Estimates for ideal, clean interfaces

| Compound | Functional | Remark | Work of separation (WoS) [J/m^2] |
|---|---|---|---|
| P-31c Ti6O(10-10) on R-3c GaBO3(10-11) | estimated r2SCAN+rVV10 | this method failed a lab check: work of separation | 3 |
| tetragonal Pt₂Si(101)/tetragonal Pa(101) stack | estimated r2SCAN+rVV10 | - | 4.1 |